Estimates for ideal, clean interfaces

Compound	Method	Remark	Ideal work of separation [J/m²]
fcc Au(110)/hexagonal CdS(0001)B stack	estimated r2SCAN+rVV10	this method failed a lab check: work of separation	1.28
hexagonal MnAs(101̄0)/D03 Fe₃Si(110) stack	estimated r2SCAN+rVV10	-	2.18
α-V₂C(010)/cubic LaNi₂(111) stack	estimated r2SCAN+rVV10	-	3.35
Cmcm InPO4(011) on Pmc21 InGaN2(010) [wurtzite (10-10)]	estimated r2SCAN+rVV10	-	1.59